Machine-learning estimates for possibly hypothetical materials:

1. (130) orthorhombic zirconium zinc nitride Zr₃ZnN surface (Cmcm, #63): ML-r²SCAN work function Φ 3.7 eV